1. Pd2NiHf(201) (Pmmn): ML-DFT (r2SCAN) electron work function 4.46 eV
2. amorphous Ge28Sb11S61: an ML model of a learned potential mass per unit volume 3.21 g/cm³
3. HfY3Ru4 (Pmmm): ML-DFT (r2SCAN) predicted E_g 0.00 eV
4. KRbSiO3 (Ama2): ML-DFT (r2SCAN) G-modulus 22.3 GPa